Neural-network predictions (not first-principles results).

ordered Sr2In0.5Al0.5 [P-1, no. 2] / ML-DFT-r2SCAN / resistivity at 300 K 108 μΩ cm